Estimated by a model fitted to DFT

estimated HSE run on h-BN (P63/mmc, hexagonal), complex of a Br dopant on a N site and an O dopant on a N site (Br_N–O_N) finished: Eb for Br_N^•• + O_N^• → (Br_N–O_N)^••• (positive if bound) = -1.78 eV
estimated HSE run on 4H-SiC (P63mc, hexagonal), complex of a Ga dopant on a Si site and interstitial Si (Ga_Si–Si_i) finished: Eb for Fermi energy at the conduction band edge (positive if bound) = 0.04 eV